Surrogate-model predictions

[surrogate HSE06] 2H-tungsten diselenide, Ca substitutional on W neighboring a Zr substitutional on W: pairing energy (energy cost of separating the pair) for Ca(W)⁰ + Zr(W)⁻ → (Ca(W)–Zr(W))⁻ = 0.85 eV
[ML-HSE06] theta-alumina, Nb substitutional on Al neighboring the Al self-interstitial (remark: shallow levels aren't counted): (+/0) donor level above the valence band = 5.5 eV
[surrogate HSE06] zincblende indium phosphide (F-43m), Ca substitutional on In neighboring a P vacancy defect: pairing energy (energy cost of separating the pair) for Ca(In)⁻ + v(P)⁺ → (Ca(In)–v(P))⁰ = 0.82 eV
[ML-predicted HSE06] alpha-gallium nitride, Se substitutional on N neighboring a W substitutional on Ga: pairing energy (energy cost of separating the pair) for Fermi level in the middle of the gap = -0.58 eV
[ML-estimated HSE06] SiC (P63mc), Hf migration by the vacancy mechanism, 4H, on C's site, paired with a vacancy of C, charge +4: migration barrier = 4.72 eV
[ML-estimated HSE06] monoclinic HfO2 (P21/c), Mo on Hf's site next to S on O's site: pairing energy (energy cost of separating the pair) for neutral defects = 0.58 eV
[ML-HSE06] wurtzite zinc oxide, Sn substitutional on Zn neighboring the Zn self-interstitial: pairing energy (energy cost of separating the pair) for Sn(Zn)⁺ + Zn(i)²⁺ + e⁻ → (Sn(Zn)–Zn(i))²⁺ = 0.05 eV
[estimated HSE06] monoclinic ZrO2 (P21/c), Cd on Zr's site next to Li on Zr's site: pairing energy (energy cost of separating the pair) for Fermi level in the middle of the gap = -0.87 eV